Output of a DFT surrogate for known or invented materials (not first-principles results).

ML-HSE06 + spin-orbit coupling run on Al0.1875Ga0.8125As0.0625Sb0.9375/InP on InP(001) (remark: this method failed a lab check) finished: conduction band offset (second layer relative to the first layer) = -0.58 eV
ML-HSE06 + spin-orbit coupling run on SiGe (40.625% Ge)/Ge interface (substrate: Si0.65625Ge0.21875Sn0.125(001)) (remark: this method failed a lab check) finished: conduction band offset (second layer relative to the first layer) = 0.37 eV
ML-HSE06 + spin-orbit coupling run on In0.375Al0.625As0.1875P0.8125/Al0.25Ga0.75As0.875P0.125 on GaAs0.6875P0.3125(001) (remark: this method failed a lab check) finished: conduction band offset (second layer relative to the first layer) = 0.27 eV
ML-HSE06 + spin-orbit coupling run on InAlAs (31.25% In)/InAlAs (25% In) interface (substrate: In0.625Al0.375As(001)) (remark: this method failed a lab check) finished: conduction band offset (second layer relative to the first layer) = 0.03 eV
ML-HSE06 + spin-orbit coupling run on SiGe (56.25% Ge)/SiGe (90.625% Ge) interface (substrate: Si0.375Ge0.625(001)) (remark: this method failed a lab check) finished: conduction band offset (second layer relative to the first layer) = 0.21 eV
ML-HSE06 + spin-orbit coupling run on SiGe (96.875% Ge)/AlAsSb (12.5% Sb) interface (substrate: ZnSe(001)) (remark: this method failed a lab check) finished: conduction band offset (second layer relative to the first layer) = -0.09 eV
ML-HSE06 + spin-orbit coupling run on InGaAs (62.5% In)/Al0.375Ga0.625As0.75P0.25 interface (substrate: InP(001)) (remark: this method failed a lab check) finished: conduction band offset (second layer relative to the first layer) = 0.71 eV
ML-HSE06 + spin-orbit coupling run on Mg0.125Cd0.1875Zn0.6875O/Mg0.25Cd0.0625Zn0.6875O interface (substrate: ZnO(0001)) (remark: this method failed a lab check) finished: conduction band offset (second layer relative to the first layer) = 0.45 eV
ML-HSE06 + spin-orbit coupling run on In0.125Ga0.875As0.125P0.875/GaAsP (12.5% P) interface (substrate: InP(001)) (remark: this method failed a lab check) finished: conduction band offset (second layer relative to the first layer) = -0.18 eV
ML-HSE06 + spin-orbit coupling run on In0.375Ga0.625As0.875Sb0.125/In0.25Al0.75As0.4375Sb0.5625 on In0.625Ga0.375As0.5Sb0.5(001) (remark: this method failed a lab check) finished: conduction band offset (second layer relative to the first layer) = 1.13 eV
ML-HSE06 + spin-orbit coupling run on In0.8125Ga0.1875As0.6875P0.3125/In0.375Al0.625P0.125Sb0.875 interface (substrate: InP(001)) (remark: this method failed a lab check) finished: conduction band offset (second layer relative to the first layer) = 0.86 eV
ML-HSE06 + spin-orbit coupling run on In0.125Ga0.875As/In0.0625Al0.9375As0.75Sb0.25 on In0.125Ga0.875As(001) (remark: this method failed a lab check) finished: conduction band offset (second layer relative to the first layer) = 0.35 eV
ML-HSE06 + spin-orbit coupling run on InGaAs (81.25% In)/In0.8125Al0.0625Ga0.125As interface (substrate: InP(110)) (remark: this method failed a lab check) finished: conduction band offset (second layer relative to the first layer) = 0.07 eV
ML-HSE06 + spin-orbit coupling run on InAlAs (62.5% In)/InAlAs (68.75% In) interface (substrate: AlAs0.55Sb0.45(001)) (remark: this method failed a lab check) finished: conduction band offset (second layer relative to the first layer) = -0.09 eV
ML-HSE06 + spin-orbit coupling run on AlGaN (62.5% Al)/In0.0625Al0.375Ga0.5625N interface (substrate: ZnO(0001)) (remark: this method failed a lab check) finished: conduction band offset (second layer relative to the first layer) = -0.46 eV
ML-HSE06 + spin-orbit coupling run on InGaP (93.75% In)/InAlAs (50% In) interface (substrate: InP(110)) (remark: this method failed a lab check) finished: conduction band offset (second layer relative to the first layer) = 0.25 eV
ML-HSE06 + spin-orbit coupling run on CdSe/In0.1875Al0.8125As0.125P0.875 interface (substrate: InP(001)) (remark: this method failed a lab check) finished: conduction band offset (second layer relative to the first layer) = 0.60 eV
ML-HSE06 + spin-orbit coupling run on InAs/InAlAs (31.25% In) interface (substrate: GaAs(110)) (remark: this method failed a lab check) finished: conduction band offset (second layer relative to the first layer) = 0.74 eV
ML-HSE06 + spin-orbit coupling run on InAlP (93.75% In)/CdS interface (substrate: InP(110)) (remark: this method failed a lab check) finished: conduction band offset (second layer relative to the first layer) = -0.28 eV
ML-HSE06 + spin-orbit coupling run on AlGaAs (50% Al)/CdMgSe (12.5% Cd) interface (substrate: GaP0.625Sb0.375(001)) (remark: this method failed a lab check) finished: conduction band offset (second layer relative to the first layer) = -0.24 eV
ML-HSE06 + spin-orbit coupling run on GaAs/InAlAs (56.25% In) interface (substrate: InP(001)) (remark: this method failed a lab check) finished: conduction band offset (second layer relative to the first layer) = 0.21 eV
ML-HSE06 + spin-orbit coupling run on Al0.0625Ga0.9375As0.625P0.375/In0.25Ga0.75As0.5625Sb0.4375 interface (substrate: Zn0.5625Mg0.4375Te(110)) (remark: this method failed a lab check) finished: conduction band offset (second layer relative to the first layer) = 0.13 eV
ML-HSE06 + spin-orbit coupling run on In0.125Al0.625Ga0.25N/In0.125Al0.125Ga0.75N interface (substrate: Al0.3125Ga0.6875N(0001)) (remark: this method failed a lab check) finished: conduction band offset (second layer relative to the first layer) = -0.54 eV
ML-HSE06 + spin-orbit coupling run on SiGe (75% Ge)/SiGe (71.875% Ge) interface (substrate: Si0.75Ge0.25(001)) (remark: this method failed a lab check) finished: conduction band offset (second layer relative to the first layer) = -0.01 eV